- trigonal ordered GaTe<sub>0.5</sub>S<sub>0.5</sub> in P321: ML-DFT-r2SCAN elastic shear modulus 13.4 GPa
- monoclinic GaYCs<sub>2</sub>Br<sub>6</sub> in P2<sub>1</sub>/c: ML-r²SCAN+rVV10 m<sub>h</sub>* 1.03 m_e
- a-(TeO<sub>2</sub>)<sub>0.732</sub>(GeO<sub>2</sub>)<sub>0.175</sub>(Nb<sub>2</sub>O<sub>5</sub>)<sub>0.06</sub>(Al<sub>2</sub>O<sub>3</sub>)<sub>0.033</sub>: ML-r²SCAN+rVV10 (remark: a learned potential made the glass) Young's modulus (Y) 52.4 GPa
- Sr3TaCo4Ni3Bi4 in I-4m2: ML-DFT-r2SCAN B<sub>0</sub> 70 GPa
- monoclinic Mn<sub>16</sub>CuBa<sub>7</sub>O<sub>48</sub> in Cm: ML-DFT-HSE06 estimated VBM–CBM gap 2.00 eV
- NaLi2Fe(CO3)(PO4) in P21: ML-r²SCAN+U (remark: without LO-TO splitting) highest Γ-point phonon frequency 1572 cm-1
- orthorhombic CoBeSbS<sub>2</sub> in Pca2<sub>1</sub>, (010) facet: ML-r²SCAN+rVV10 ionisation energy 5.27 eV
- rhombohedral Y<sub>3</sub>Ba<sub>5</sub>S<sub>8</sub> in R-3m: ML-DFT-r2SCAN formation enthalpy -2.33 eV atom⁻¹
- a-(HfO<sub>2</sub>)<sub>0.66</sub>(SiO<sub>2</sub>)<sub>0.19</sub>(GeO<sub>2</sub>)<sub>0.15</sub>: ML-r²SCAN with HSE06's shift (remark: a learned potential made the glass; this method failed a lab check) estimated Tauc optical gap 5.57 eV
- Ag2ZnSnTeS3 in Cm: ML-r²SCAN+rVV10 (remark: without LO-TO splitting) highest Γ-point phonon frequency 337 cm-1
- LaPtAu2 in C2/c: ML-DFT-r2SCAN B<sub>0</sub> 112 GPa
- rhombohedral Mg<sub>4</sub>YC<sub>2</sub>N in R3m, (11-20) facet: ML-DFT-r2SCAN ionisation energy 3.32 eV
- titanium(0001)/magnesium fluoride (100) (rutile type): ML-r²SCAN+rVV10 with HSE06 band edges n-type Schottky barrier height 2.41 eV
- LiSr3OsO6 in R-3c: ML-DFT-HSE06 high-frequency dielectric constant ε<sub>∞</sub> 4.03
- orthorhombic Hg<sub>2</sub>Sr<sub>3</sub>As<sub>4</sub> in Pmc2<sub>1</sub>: ML-r²SCAN+rVV10 B<sub>0</sub> 47.7 GPa
- trigonal Co<sub>4</sub>Ir in P3<sub>1</sub>21, interchange of one Ir atom and one Co atom, charge: 0: ML-DFT-r2SCAN formation energy of a close antisite pair -0.02 eV
- Ti3Au on AlGaN2(10-10): ML-r²SCAN with HSE06 band edges (remark: this method failed a lab check) n-type Schottky barrier height 1.44 eV
- hexagonal Be<sub>13</sub>Pd<sub>2</sub>Ga<sub>3</sub> in P-6m2: ML-DFT-r2SCAN elastic shear modulus 91 GPa
- MnIrAs in F-43m: ML-DFT-HSE06 estimated VBM–CBM gap 0.00 eV
- TlLiZn2As2Se6 in I222, (101) slab: ML-DFT-r2SCAN surface energy γ 0.29 J m⁻²
- β-(In<sub>x</sub>Ga<sub>1−x</sub>)<sub>2</sub>O<sub>3</sub> (x = 0.125)/β-(Al<sub>x</sub>Ga<sub>1−x</sub>)<sub>2</sub>O<sub>3</sub> (x = 0.375) interface, pseudomorphic on β-Al<sub>0.5</sub>Ga<sub>1.5</sub>O<sub>3</sub>(001): an ML model of a dielectric-dependent hybrid with spin–orbit coupling (remark: this method failed a lab check) hole barrier from β-In<sub>0.25</sub>Ga<sub>1.75</sub>O<sub>3</sub> into β-Al<sub>0.75</sub>Ga<sub>1.25</sub>O<sub>3</sub> 0.09 eV
- W(110) on TaSi2(11−21) (C40 structure): ML-r²SCAN+rVV10 (remark: this method failed a lab check) interfacial work of separation 4.78 J m⁻²
- largely disordered strontium gate electrode on amorphous hafnium silicate: ML-DFT-r2SCAN (remark: a learned potential made the glass) unrelaxed work of separation 2.89 J m⁻²
- monoclinic CoTa in P2<sub>1</sub>/m, (10-1) facet: ML-DFT-r2SCAN E<sub>vac</sub> − E<sub>F</sub> 4.29 eV